Estimated by a model fitted to DFT

[ML-r2SCAN+rVV10] ZrMo2(100) with a NiB(010) overlayer: work of separation W_sep = 4 J/m²
[ML-r2SCAN+rVV10] P21/c MoO2(100) on P-3m1 Ba5Ta4O15(0001) (remark: this method failed a lab check: work of separation): work of separation W_sep = 0.6 J/m²
[ML-r2SCAN+rVV10] RbLuS2(10-14) with a Mg2Si(111) overlayer: work of separation W_sep = 0.6 J/m²
[ML-r2SCAN+rVV10] P42/mnm RuO2(110) on Fm-3m ZrB12(111): work of separation W_sep = 3 J/m²
[ML-r2SCAN+rVV10] TmIn3(111) with a SrAg5(0001) overlayer: work of separation W_sep = 1.8 J/m²
[ML-r2SCAN+rVV10] La2O2S(01-11) with an Al(100) overlayer (remark: this method failed a lab check: work of separation): work of separation W_sep = 0.9 J/m²
[ML-r2SCAN+rVV10] Ca2Si(001) with a BaAg2(011) overlayer (remark: this method failed a lab check: work of separation): work of separation W_sep = 0.9 J/m²
[ML-r2SCAN+rVV10] Zn(0001) with a Pd4S(110) overlayer: work of separation W_sep = 3.2 J/m²
[ML-r2SCAN+rVV10] In2Si2O7(110) with a TiTe2(0001) overlayer (remark: this method failed a lab check: work of separation): work of separation W_sep = 0.4 J/m²
[ML-r2SCAN+rVV10] TlBr(110) with a HfGeTe4(010) overlayer: work of separation W_sep = 0.3 J/m²
[ML-r2SCAN+rVV10] P-4m2 AlInAs2(100) [zincblende (110)] on Pnma YScO3(001): work of separation W_sep = 2 J/m²
[ML-r2SCAN+rVV10] W(110) coating on Si-terminated RuSi(111) (remark: this method has passed no lab check, and failed one on pairs that react): work of separation W_sep = 4.4 J/m²
[ML-r2SCAN+rVV10] cubic ZnS(110) with an InTe(111) overlayer (remark: this method failed a lab check: work of separation): work of separation W_sep = 0.5 J/m²
[ML-r2SCAN+rVV10] AgGaS2(101) with a NdSe(100) overlayer (remark: this method failed a lab check: work of separation): work of separation W_sep = 1.3 J/m²
[ML-r2SCAN+rVV10] Fd-3m YIr2(111) on Pm-3m MgAu(111): work of separation W_sep = 3.1 J/m²
[ML-r2SCAN+rVV10] Cmc21 Al4CO4(110) on R-3c Ga2O3(10-11): work of separation W_sep = 2.2 J/m²
[ML-r2SCAN+rVV10] Ca4P2O(001) with a PdGa(100) overlayer (remark: this method failed a lab check: work of separation): work of separation W_sep = 1.2 J/m²
[ML-r2SCAN+rVV10] CeO2(111) with an YGe(010) overlayer (remark: this method failed a lab check: work of separation): work of separation W_sep = 2.1 J/m²
[ML-r2SCAN+rVV10] SrCaSi(100) with a MgAu(110) overlayer (remark: this method failed a lab check: work of separation): work of separation W_sep = 1.1 J/m²
[ML-r2SCAN+rVV10] K(111) with an YH2(111) overlayer: work of separation W_sep = 0.4 J/m²
[ML-r2SCAN+rVV10] CaMoO4(001) with a NbP(001) overlayer (remark: this method failed a lab check: work of separation): work of separation W_sep = 2.2 J/m²
[ML-r2SCAN+rVV10] Cu3NbS4(100) with a SrHg(100) overlayer (remark: this method failed a lab check: work of separation): work of separation W_sep = 1.8 J/m²
[ML-r2SCAN+rVV10] KO(111) with a Pb(111) overlayer (remark: this method failed a lab check: work of separation): work of separation W_sep = 0.3 J/m²
[ML-r2SCAN+rVV10] AlP(100) with a NaBr(100) overlayer: work of separation W_sep = 0.4 J/m²
[ML-r2SCAN+rVV10] YCu5(10-10) with a TaB2(10-12) overlayer: work of separation W_sep = 3.3 J/m²
[ML-r2SCAN+rVV10] RbLaSe2(0001) with a K(111) overlayer (remark: this method failed a lab check: work of separation): work of separation W_sep = 0.5 J/m²
[ML-r2SCAN+rVV10] C2 Ni5Ge3(110) on Pna21 CdP2(100) (remark: this method failed a lab check: work of separation): work of separation W_sep = 1.6 J/m²
[ML-r2SCAN+rVV10] Rh(100) with a VIr3(110) overlayer: work of separation W_sep = 5.8 J/m²
[ML-r2SCAN+rVV10] Zr2Si(101) with a Ta2Ni(110) overlayer: work of separation W_sep = 4.5 J/m²
[ML-r2SCAN+rVV10] NaBr(100) with a LiAlGe(110) overlayer: work of separation W_sep = 0.4 J/m²
[ML-r2SCAN+rVV10] CoAl(110) coating on ZrN(001) (remark: this method has passed no lab check, and failed one on pairs that react): work of separation W_sep = 2.7 J/m²
[ML-r2SCAN+rVV10] Gd2BiO2(001) with a β-Co(100) overlayer: work of separation W_sep = 2.8 J/m²